compound & method & remark & metal gate effective work function [eV] \\
\hline
FeNb on top of amorphous HfO₂ & ML-DFT (r2SCAN) & a learned potential made the glass; this method failed a lab check & 3.75 \\